# Surrogate-model predictions for possibly hypothetical materials

We ran ML-r2SCAN+rVV10 with HSE06 band edges on S on O's site in Bi6WO12 in R-3 (in the growth that favours it most) (remark: further charges may be stable) and found that its formation energy with Fermi level in mid gap is 2.41 eV.